{"formula": "BeMgS2", "sg": "I-42d", "case": "Na_Mg defect, at the defect's most favorable μ limit", "xc": "ML-r2SCAN with HSE06 band edges", "remark": "further charges may be stable", "formation energy with Fermi level in mid gap [eV]": 0.22}
{"formula": "LuTaO4", "sg": "P2/c", "case": "Ti on Ta's site, in the growth that favours it most", "xc": "ML-r2SCAN with HSE06 band edges", "remark": "further charges may be stable", "formation energy with Fermi level in mid gap [eV]": -0.21}
{"formula": "Cs3Rb2Na10P15O45", "sg": "P212121", "case": "Bi on O's site, in the growth that favours it most", "xc": "ML-r2SCAN with HSE06 band edges", "remark": "further charges may be stable", "formation energy with Fermi level in mid gap [eV]": 2.82}
{"formula": "SnS2", "sg": "P63mc", "case": "Ge_Sn defect", "xc": "an ML model of the study of a defect (r2SCAN+rVV10, against HSE06's band edges)", "remark": "further charges may be stable", "defect's formation energy in mid-gap, under the growth that favours it [eV]": 0.36}
{"formula": "Ga2AgAsSe2", "sg": "I-4m2", "case": "Fe_Ag defect, at the defect's most favorable μ limit", "xc": "ML-r2SCAN+rVV10 with HSE06 band edges", "remark": "further charges may be stable", "formation energy with Fermi level in mid gap [eV]": 0.46}
{"formula": "ordered Ge0.1875Si0.8125", "sg": "P1", "case": "As_Ge defect, at the defect's most favorable μ limit", "xc": "ML-r2SCAN with HSE06 band edges", "remark": "further charges may be stable", "formation energy with Fermi level in mid gap [eV]": 0.36}
{"formula": "Bi3KF10", "sg": "Fm-3m", "case": "F_i defect, at the defect's most favorable μ limit", "xc": "ML-r2SCAN with HSE06 band edges", "remark": "further charges may be stable", "formation energy with Fermi level in mid gap [eV]": -0.90}
{"formula": "Be8Zn2PoTe9", "sg": "P1", "case": "Li_i defect", "xc": "an ML model of the study of a defect (r2SCAN+rVV10, against HSE06's band edges)", "remark": "further charges may be stable", "defect's formation energy in mid-gap, under the growth that favours it [eV]": 1.39}